A fitted model's guesses for real and hypothetical materials (not calculations)

| Formula | Space group | Functional | Estimated Eg [eV] |
|---|---|---|---|
| PdSe₂I₂ | #12 | ML-HSE | 0.23 |
| In₂ScYSb₄ | #65 | ML-HSE | 0.00 |
| SnSiO3 | I41/a | ML-HSE | 3.43 |
| Ba₂O₃H₂ | #166 | ML-HSE | 4.78 |